compound  functional  remark  per-atom formation energy [eV atom⁻¹]
amorphous Ge–As–S (8 at.% Ge, 29 at.% As and 63 at.% S)  ML-r2SCAN+D3  a learned potential made the glass  -0.12